Machine-learning estimates, not calculations

compound  space group  case  method  result
GaSb  F-43m  vacancy-mediated Ti_Ga (V_Ga partner) carrying total charge -4, zinc-blende  surrogate r2SCAN  migration barrier 1.94 eV
bixbyite In2O3  -  Cd_In-V_In pair in charge state -4  ML-HSE06  diffusion barrier 2.06 eV